Estimates for ideal, clean interfaces

## Fm-3m Cs2PtCl6(110) on Pn-3m Cu2O(110)
ML-predicted r²SCAN+rVV10 results
work of separation: 0.5 J/m²

## Ca(111) on BaO(110) (rock salt structure)
ML-predicted r²SCAN+rVV10 results
remark: this method failed a lab check: a work of adhesion's change between two substrates
work of separation: 1.06 J/m²

## Pnma BiCuS2(100) grown on R-3m KLaO2(10-14)
ML-predicted r²SCAN+rVV10 results
work of separation: 0.7 J/m²

## P-3m1 PtSe2(0001) grown on Cmcm TaB(010)
ML-predicted r²SCAN+rVV10 results
work of separation: 2.47 J/m²

## I-42d CuGaSe2(110) on Pm-3m SrTiO3(110)
ML-predicted r²SCAN+rVV10 results
work of separation: 1.01 J/m²

## Fm-3m PbTe(110) grown on Pnnm In4Te3(010)
ML-predicted r²SCAN+rVV10 results
work of separation: 0.43 J/m²

## Pnma PtSi(100) grown on Fd-3m LaMg2(100)
ML-predicted r²SCAN+rVV10 results
work of separation: 3.05 J/m²

## I4/mmm La2BiO2(101) grown on Pnma ZrPtGe(100)
ML-predicted r²SCAN+rVV10 results
work of separation: 2.75 J/m²

## Pd(001)/V-terminated SrVO3(001) (cubic perovskite type) interface
ML-predicted r²SCAN+rVV10 results
remark: this method has passed no lab check, and failed one on pairs that react
work of separation: 1.69 J/m²

## P6_3/mcm Sc5Si3(10-10) grown on Pm-3m FeCo(110)
ML-predicted r²SCAN+rVV10 results
work of separation: 4.18 J/m²

## P6/mmm TaB2(0001) grown on C2/c SrAl4O7(100)
ML-predicted r²SCAN+rVV10 results
remark: this method failed a lab check: work of separation
work of separation: 1.02 J/m²

## F-43m GaAs(100) grown on Pnma Sr2Sn(001)
ML-predicted r²SCAN+rVV10 results
work of separation: 1.28 J/m²

## P-3m1 Ta2C(10-10) on Fm-3m TbAs(100)
ML-predicted r²SCAN+rVV10 results
work of separation: 2.92 J/m²

## Pm-3m TaIr3(110) grown on Pca2_1 Bi2MoO6(120)
ML-predicted r²SCAN+rVV10 results
remark: this method failed a lab check: work of separation
work of separation: 1.96 J/m²

## P4/nmm ZrS(001) on P4/nmm WO3(001)
ML-predicted r²SCAN+rVV10 results
remark: this method failed a lab check: work of separation
work of separation: 1.31 J/m²

## Pm-3m TbZn(110) grown on I-42d CuAlTe2(110)
ML-predicted r²SCAN+rVV10 results
remark: this method failed a lab check: work of separation
work of separation: 1.52 J/m²

## I4122 CdAs2(110) on Pna21 BeSiN2(100)
ML-predicted r²SCAN+rVV10 results
work of separation: 0.96 J/m²

## Im-3m K(100) grown on Fd-3m TiW(111) [bcc (111)]
ML-predicted r²SCAN+rVV10 results
work of separation: 0.85 J/m²

## F-43m BAs(110) grown on R-3m Ba2PCl(0001)
ML-predicted r²SCAN+rVV10 results
work of separation: 0.6 J/m²

## Cu3Au(111)/SrMoO4(001) (scheelite type) interface
ML-predicted r²SCAN+rVV10 results
remark: this method failed a lab check: a work of adhesion's change between two substrates
work of separation: 0.59 J/m²

## P63/mcm Y5Si3(0001) on P63/mmc Hf(0001)
ML-predicted r²SCAN+rVV10 results
work of separation: 3.07 J/m²

## R-3c IrF3(10-14) grown on Fm-3m Rb2PtCl6(110)
ML-predicted r²SCAN+rVV10 results
work of separation: 1.01 J/m²

## Pnma ZrPtGe(101) grown on Fm-3m Au(100)
ML-predicted r²SCAN+rVV10 results
work of separation: 2.56 J/m²

## P6_3/mmc Nb2AlC(0001) grown on P6_3/mmc WS2(0001)
ML-predicted r²SCAN+rVV10 results
remark: this method failed a lab check: work of separation
work of separation: 2.1 J/m²